Neural-network predictions

A neutral Te monovacancy in Pd3In4Te8 (space group P-3m1) (Te-rich chemical potentials) was studied in ML-r²SCAN+rVV10, where its defect formation enthalpy ΔHf equals 1.3 eV.
A neutral O monovacancy in yttrium orthotantalate (space group P2/c) (O-rich chemical potentials) was studied in ML-r2SCAN, where its defect formation enthalpy ΔHf equals 6.3 eV.
A neutral Al monovacancy in Ti3Al10Ga6Fe (space group I4) (Al-rich chemical potentials) was studied in ML-r2SCAN, where its defect formation enthalpy ΔHf equals 0.7 eV.
A neutral Mg monovacancy in Li6MgCl8 (space group Fm-3m) (Mg-rich chemical potentials) was studied in ML-r2SCAN, where its defect formation enthalpy ΔHf equals 9.0 eV.
A neutral N monovacancy in Ba2Fe2P2N (space group C2/m) (N-rich chemical potentials) was studied in ML-r2SCAN, where its defect formation enthalpy ΔHf equals 2.5 eV.
A neutral O monovacancy in terbium pyrosilicate (space group Fd-3m) (O-rich chemical potentials) was studied in ML-r2SCAN, where its defect formation enthalpy ΔHf equals 6.7 eV.
A neutral Li monovacancy in Li2HgSnTe3F (space group Cm) (Li-rich chemical potentials) was studied in ML-r²SCAN+rVV10, where its defect formation enthalpy ΔHf equals 2.7 eV.
Within ML-r2SCAN, a neutral Ni vacancy in TaNiSn (space group F-43m) (Ni-rich) is found to have a defect formation enthalpy ΔHf of 0.8 eV.
Within ML-r2SCAN, a neutral O monovacancy in CsLiTa2Te2O12 (space group Imm2) (O-rich chemical potentials) is found to have a defect formation enthalpy ΔHf of 2.4 eV.
A neutral Mg vacancy in Mg8Sb5Cl (space group I-4) (Mg-rich) was studied in ML-r²SCAN+rVV10, where its defect formation enthalpy ΔHf equals 1.6 eV.
A neutral O monovacancy in Ca2PbTiO6 (space group P-1) (O-rich chemical potentials) was studied in ML-r2SCAN, where its defect formation enthalpy ΔHf equals 2.1 eV.
A neutral Al monovacancy in Al3GaW16S12 (space group P2/m) (Al-rich chemical potentials) was studied in ML-r2SCAN, where its defect formation enthalpy ΔHf equals 1.8 eV.
Within ML-r2SCAN, a neutral Ge monovacancy in Hf3Ge2 (space group Pnma) (Ge-rich chemical potentials) is found to have a defect formation enthalpy ΔHf of 3.5 eV.
A neutral Se monovacancy in La2Sc3Ag5Se10 (space group Cm) (Se-rich chemical potentials) was studied in ML-r2SCAN, where its defect formation enthalpy ΔHf equals 2.1 eV.
Within ML-r2SCAN, a neutral S vacancy in ZnGe2S3 (space group Fdd2) (S-rich) is found to have a defect formation enthalpy ΔHf of 2.4 eV.
Within ML-r2SCAN, a neutral Hg monovacancy in Ta2Hg (space group I4/mmm) (Hg-rich chemical potentials) is found to have a defect formation enthalpy ΔHf of 1.5 eV.